ML estimates for possibly hypothetical materials.

compound; symmetry; functional; elastic shear modulus [GPa]
AlSiAgW3S16; I-4; ML-r²SCAN+rVV10; 12